Calculated results with some random noise added

| formula | symmetry | system | functional | remark | result |
|---|---|---|---|---|---|
| GaAs | F-43m | Hf substituting Ga and migrating via a Ga vacancy [-2], zinc-blende | approximate HSE06 | - | kinetic barrier to long-range diffusion (in all three dimensions) 2.11 eV |
| 4H-SiC | P63mc | Si monovacancy directly beside a vacancy left by a missing Si atom | approximate HSE06 | v_Si–v_Si(0) can rearrange into a lower defect; v_Si–v_Si(-1) can rearrange into a lower defect; the host may rearrange around v_Si–v_Si(-1) | 0/-1 level, VBM-referenced 1.36 eV |
| InGaZnO4 | P2/m | nearest-neighbor pair of a N_O substitution and a Mg_Zn substitution, an ordered alloy | approximate HSE06 | Mg_Zn–N_O(+5) has rearranged away from the named sites; Mg_Zn–N_O(+5) may not be converged; Mg_Zn–N_O(+4) has rearranged away from the named sites; Mg_Zn–N_O(+4) may not be converged | transition level below conduction band (+5/+4) 2.82 eV |
| monoclinic HfO2 | P21/c | In_Hf-V_O complex | approximate HSE06 | - | +1/-1 level relative to the VBM 3.77 eV |